Rough figures, taken from calculations and perturbed at random

Compound	Symmetry	System	Theory	Remark	Result
alpha-Al2O3	R-3c	V_O–C_O	approximate hybrid DFT (HSE06)	C_O–v_O(+4) may not be converged	binding energy (positive = bound) for (C_O-V_O)^+4 from C_O^+2 + V_O^+2 -0.37 eV
monoclinic HfO2	-	F_i–C_O	approximate hybrid DFT (HSE06)	C_O–F_i(+4) can rearrange into a lower defect; C_O–F_i can rearrange into a lower defect; F_i can rearrange into a lower defect	binding energy (positive = bound) for (C_O-F_i)^+4 from C_O^+5 + F_i^-1 3.01 eV
4H-SiC	-	F_C–B_C	approximate hybrid DFT (HSE06)	-	binding energy (positive = bound) for (B_C-F_C)^+2 from B_C^-1 + F_C^+3 1.53 eV
hexagonal GaN	-	Ge_Ga–Cd_Ga	approximate hybrid DFT (HSE06)	-	binding energy (positive = bound) for (Cd_Ga-Ge_Ga)^0 from Cd_Ga^-1 + Ge_Ga^+1 -0.04 eV